{"compound": "Ca2Ti2TeSO12", "space_group": "P312", "method": "ML-r²SCAN", "r2SCAN band gap without spin-orbit coupling [eV]": 2.82}
{"compound": "CsYPdO3", "space_group": "C2/m", "method": "ML-r²SCAN", "r2SCAN band gap without spin-orbit coupling [eV]": 0.80}
{"compound": "Ba3SrCa3ZnSe8", "space_group": "Ama2, No. 40", "method": "ML-r²SCAN", "r2SCAN band gap without spin-orbit coupling [eV]": 2.31}
{"compound": "Y3Si3BiO12", "space_group": "P1, No. 1", "method": "ML-r²SCAN", "r2SCAN band gap without spin-orbit coupling [eV]": 4.42}
{"compound": "CaGeP2", "space_group": "I-42d, No. 122", "method": "ML-r²SCAN", "r2SCAN band gap without spin-orbit coupling [eV]": 1.46}
{"compound": "Ca3Ge2P4", "space_group": "P21/c, No. 14", "method": "ML-r²SCAN", "r2SCAN band gap without spin-orbit coupling [eV]": 1.08}
{"compound": "La2Mg2CdTe9As2", "space_group": "I-4, No. 82", "method": "ML-r²SCAN", "r2SCAN band gap without spin-orbit coupling [eV]": 1.01}
{"compound": "KSr2YCl8", "space_group": "P2/m", "method": "ML-r²SCAN", "r2SCAN band gap without spin-orbit coupling [eV]": 5.26}
{"compound": "GaSbF4", "space_group": "P1, No. 1", "method": "ML-r²SCAN", "r2SCAN band gap without spin-orbit coupling [eV]": 3.59}
{"compound": "BiScS3", "space_group": "P21/m, No. 11", "method": "ML-r²SCAN", "r2SCAN band gap without spin-orbit coupling [eV]": 1.41}
{"compound": "BiAuP2S6", "space_group": "R3", "method": "ML-r²SCAN", "r2SCAN band gap without spin-orbit coupling [eV]": 1.91}
{"compound": "Y3GaO6", "space_group": "R-3, No. 148", "method": "ML-r²SCAN", "r2SCAN band gap without spin-orbit coupling [eV]": 5.01}
{"compound": "Li5La2AlB10O22", "space_group": "P21/c, No. 14", "method": "ML-r²SCAN", "r2SCAN band gap without spin-orbit coupling [eV]": 5.45}
{"compound": "Zr7Ti2Nb2O23", "space_group": "P41212, No. 92", "method": "ML-r²SCAN", "r2SCAN band gap without spin-orbit coupling [eV]": 3.35}
{"compound": "C12H18BrN4O3Re", "space_group": "P-1", "method": "ML-r²SCAN", "r2SCAN band gap without spin-orbit coupling [eV]": 3.65}
{"compound": "Li2SrThCl8", "space_group": "P-1, No. 2", "method": "ML-r²SCAN", "r2SCAN band gap without spin-orbit coupling [eV]": 4.79}
{"compound": "Ac3BiO4Br4", "space_group": "Pmm2, No. 25", "method": "ML-r²SCAN", "r2SCAN band gap without spin-orbit coupling [eV]": 3.89}
{"compound": "K2MgI4", "space_group": "P21, No. 4", "method": "ML-r²SCAN", "r2SCAN band gap without spin-orbit coupling [eV]": 4.34}
{"compound": "Rb(NH3)2Cl", "space_group": "Ibam, No. 72", "method": "ML-r²SCAN", "r2SCAN band gap without spin-orbit coupling [eV]": 5.18}
{"compound": "Ba2P2Se6", "space_group": "P21/c", "method": "ML-r²SCAN", "r2SCAN band gap without spin-orbit coupling [eV]": 2.63}
{"compound": "BaAg2ZrS4", "space_group": "I222, No. 23", "method": "ML-r²SCAN", "r2SCAN band gap without spin-orbit coupling [eV]": 1.04}
{"compound": "Bi2CrO6", "space_group": "P21/c, No. 14", "method": "ML-r²SCAN", "r2SCAN band gap without spin-orbit coupling [eV]": 1.60}
{"compound": "Li2SiAs2", "space_group": "Ibam, No. 72", "method": "ML-r²SCAN", "r2SCAN band gap without spin-orbit coupling [eV]": 0.69}
{"compound": "Ca3Ga2N4", "space_group": "C2/c, No. 15", "method": "ML-r²SCAN", "r2SCAN band gap without spin-orbit coupling [eV]": 2.55}
{"compound": "MgCa2WO6", "space_group": "C2/c, No. 15", "method": "ML-r²SCAN", "r2SCAN band gap without spin-orbit coupling [eV]": 3.55}
{"compound": "K2Na4ZrGe2Ru2S11", "space_group": "I-4, No. 82", "method": "ML-r²SCAN", "r2SCAN band gap without spin-orbit coupling [eV]": 1.31}
{"compound": "CsAlSe2", "space_group": "Fddd, No. 70", "method": "ML-r²SCAN", "r2SCAN band gap without spin-orbit coupling [eV]": 3.58}
{"compound": "C7H5BrN2O", "space_group": "P21/c, No. 14", "method": "ML-r²SCAN", "r2SCAN band gap without spin-orbit coupling [eV]": 3.03}
{"compound": "FrRb6Cl6F", "space_group": "P1, No. 1", "method": "ML-r²SCAN", "r2SCAN band gap without spin-orbit coupling [eV]": 5.25}
{"compound": "Sr5Mn6Be15Sn2Sb8", "space_group": "Cmce", "method": "ML-r²SCAN", "r2SCAN band gap without spin-orbit coupling [eV]": 0.32}
{"compound": "RbNaAg2I4", "space_group": "I222, No. 23", "method": "ML-r²SCAN", "r2SCAN band gap without spin-orbit coupling [eV]": 2.26}
{"compound": "Ca3(VO4)2", "space_group": "P21/c, No. 14", "method": "ML-r²SCAN", "r2SCAN band gap without spin-orbit coupling [eV]": 3.97}